- YHf [Pmma], (100) surface: ML-DFT (r2SCAN) workfunction 3.31 eV
- NaTl3Np2Te6 [C2/m]: ML-r2SCAN+rVV10 predicted VBM–CBM gap 0.21 eV
- AlGaN (Al content 18.75%)–MgZnO (Mg content 12.5%) heterointerface on a (0001) ZnO substrate: ML-HSE06 + spin-orbit coupling (remark: this method failed a lab check) E_c(Mg0.125Zn0.875O) - E_c(Al0.1875Ga0.8125N) -0.37 eV
- GaAsSb (Sb content 50%)–InAlAs (In content 75%) heterointerface on a (001) InAs substrate: ML-HSE06 + spin-orbit coupling (remark: this method failed a lab check) E_c(In0.75Al0.25As) - E_c(GaAs0.5Sb0.5) -0.14 eV
- La2O2Se (0001) with a Co2AlSi2 (11-20) overlayer: ML-r2SCAN+rVV10 with HSE06 band edges (remark: this method failed a lab check) n-type Schottky barrier 1.36 eV
- Fm-3m Li2S(110) on Fd-3m Si(100), fit 2: ML-r2SCAN+rVV10 with HSE06 band edges E_v(Li2S) - E_v(Si) -2.52 eV
- ordered Mg0.125Hg0.875Ag2GeSe4 [I4/m], neutral vacancy on the selenium sublattice, in the selenium-rich limit: ML-DFT (r2SCAN) E_form 1.20 eV
- CaPrFeGeO6 [Cc]: ML-r2SCAN+U (remark: 4f levels left out) predicted VBM–CBM gap 2.52 eV